(1 0 1) PtAu2 surface (I41/amd) | ML-r2SCAN | specific surface energy 1.28 J/m^2
(01-11) BeBi2Fe8Al surface (P3m1) | ML-r2SCAN | specific surface energy 1.07 J/m^2